a-Be<sub>0.9</sub>Hf<sub>0.1</sub>O<sub>1.1</sub>/monolayer WSe<sub>2</sub> interface by ML-r2SCAN with hybrid band edges (remark: a learned potential made the glass; this method failed a lab check) → electron injection barrier 2.83 eV
Al2 N4 Zn1 Zr1 [P-42m] by ML-r2SCAN → E<sub>f</sub> -1.25 eV atom⁻¹
Cs1 Se2 [I-42d] by ML-r2SCAN+rVV10 → incompressibility 13.3 GPa
Ba2Mg2In4Bi3As [Cm] by ML-HSE06 with spin-orbit coupling → estimated E<sub>gap</sub> 0.00 eV
lutetium aluminum garnet (Lu<sub>3</sub>Al<sub>5</sub>O<sub>12</sub>) by ML-r2SCAN (remark: without LO-TO splitting) → top zone-centre optical mode 880 cm-1
O8 Ta1 Ti3 [P2], single Ti ↔ Ta site swap, charge: 0 by ML-r2SCAN → formation energy of a close antisite pair -0.45 eV
Ag1 Mg3 (001) [Pmmn] by ML-r2SCAN → vacuum work function 3.72 eV
BaCl<sub>2</sub>(001) [Pnma] with a SrTiO<sub>3</sub>(100) [Pm-3m] overlayer by ML-r2SCAN+rVV10 with HSE06 band edges → E<sub>v</sub>(film) - E<sub>v</sub>(substrate) 0.29 eV